{"formula": "junction between In0.4375Al0.5625As0.75Sb0.25 and InGaSb (In content 6.25%) on GaSb(001)", "xc": "ML-HSE06 + spin-orbit coupling", "remark": "this method failed a lab check", "electron barrier from the first layer into the second [eV]": 0.12}
{"formula": "Mg3MnB8F32", "sg": "C2/m, monoclinic", "xc": "ML-r2SCAN+rVV10", "estimated band gap [eV]": 4.81}
{"formula": "Cs3Ag4Si3BF22", "sg": "Imm2, orthorhombic", "xc": "ML-r2SCAN meta-GGA", "electron effective mass [m_e]": 0.69}
{"formula": "In2ZnAg6", "sg": "P42/mnm, tetragonal", "xc": "ML-r2SCAN meta-GGA", "plasma frequency [eV]": 7.13}